In place of calculations or measurements, all entries below give a machine-learned model's estimate of what the named method would yield. Some random noise has been added.

The interfacial work of separation obtained with ML-r2SCAN for the Ni(111)/Si3N4(0001) (α-silicon nitride structure) stack with a sheet density of 1.3e15 Mn atoms per cm² between the layers (remark: not checked against measurements) is about 2.8 J/m².
Going by ML-HSE06, the capture energy (drop in energy on adding one neutral interstitial to the neutral cluster) for the complex formed when an extra Ni atom between lattice sites joins the MgV complex in germanium should be 1.7 eV.
Within the ML-r2SCAN+rVV10 approximation, the work of adhesion (energy per area to part the interface into relaxed surfaces, leaving the impurity where the energy is lower) for the Ir(001)/rutile-type IrO2(110) junction incorporating 1/4 ML of S (remark: this method has passed no lab check, and failed one on pairs that react) takes the value 1.34 J/m².
Turning to the Ni(001)/fluorite-type CaF2(111) interface after the addition of an amount of S equivalent to 0.13 ML (remark: not checked against measurements), the ML-r2SCAN relaxed separation energy per unit area amounts to about 0.1 J/m2.
Within the ML-r2SCAN+rVV10 approximation, the relaxed work of separation (impurity left on the energetically preferred surface) for a film of AgMg(110) on N-ended ε-Fe2N-type Ta2N(11-21) with 5.9 atoms of H per square nanometre at the interface (remark: this method has passed no lab check, and failed one on pairs that react) takes the value about 1.4 J/m2.
In the case of monoclinic ZrO2 with one Ta atom in place of a host Zr atom sitting right next to the Co_Zr substitutional defect, the pair binding strength (energy by which the neutral pair lies below its separate neutral constituents) from ML-HSE06 is 4.1 eV.
The value we adopt for the ML-r2SCAN+rVV10 film-substrate work of separation (including relaxation, with the impurity remaining on the surface where it is more stable) of Au(111) bonded to MnP-type PdSi(111) with 3/4 ML of H in between (remark: this method has passed no lab check, and failed one on pairs that react) is 1.36 J/m².
The ML-r2SCAN+rVV10 result for the interfacial work of separation of Pb(111)/scheelite-type CaMoO4(112) with C at a dose of 1.2e15 cm^-2 between film and substrate (remark: this method failed a lab check: a work of adhesion's change between two substrates) is 0.29 J/m².
Going by ML-r2SCAN, the relaxed separation energy per unit area for a film of Na(110) on TiSi2(001) (C54 structure) with O at a coverage of 1.62 ML at the interface (remark: not checked against measurements) should be about 1.2 J/m2.
What does ML-HSE06 give for the binding energy (drop in energy from two distant neutral defects to one neutral pair) of interstitial Al adjacent to Cu at a site normally held by Cd in CdTe? 1.4 eV.
ML-r2SCAN puts the work of separation (relaxed, with the impurity staying on whichever surface gives the lower energy) for an interface holding 10.1 atoms/nm² of H between Nb(110) and Zr-ended orthorhombic perovskite-type CaZrO3(010) (remark: not checked against measurements) at 1.0 J/m2.
Entry for the S_i defect at the plane of contact between Bi and Si(001) (remark: an idealized interface): ML-r2SCAN minimum segregation energy (interface minus semiconductor interior, at the most favourable site) = -3.14 eV.
We consider the Ni interstitial at the interface of W on SiGe(110) (remark: an idealized interface), for which the ML-r2SCAN interface segregation energy (lowest-energy interface site minus semiconductor bulk site) is -1.9 eV.
The ML-r2SCAN result for the segregation energy (final minus initial energy as the dopant leaves the semiconductor interior for the best interface site) of a substitutional Bi atom at the Ge(111) face beneath a layer of Tl (remark: an idealized interface) is -1.66 eV.
